These calculated values have been blurred a little, so none is exact.

In this work, the partition energy E_part (in Al0.25Ga0.75N − in GaN) for Sn_Al or Sn_Ga at the Al0.25Ga0.75N/GaN(0001) interface (at a coverage of 2.85 × 10¹⁴ atoms cm⁻²) at the approximate HSE06 level is 0.0 eV.
For reference, the approximate HSE06 + spin-orbit coupling Ev(GaAs) - Ev(In0.125Ga0.875As) for GaAs/In0.125Ga0.875As on GaAs(110) is about 0.0 eV.
Approximate PBE0 puts the transition level (+/−) above Ev for the F_{O}–O_{i} center in HfZrO4 (No. 7, compositionally ordered alloy) (remark: the host may rearrange around F_O–O_i(+1); F_O–O_i(-1) has rearranged away from the named sites) at 2.47 eV.
The approximate r2SCAN+rVV10 with HSE06 band edges prediction for the Ec(Ca2AsI) - Ec(MgF2) of Ca2AsI(10-14) deposited on MgF2(100) is -1.44 eV.
Evaluating the ΔEm for migration in the (0 0 1) plane for interstitial Si diffusion in bulk 2H-MoS2 (2+ charge state) with approximate HSE06 gives 1.16 eV.
Estimated donor level (+/0) above Ev for the F_{i}–H_{i} center in α-CaF2 (approximate PBE0): about 1.22 eV.
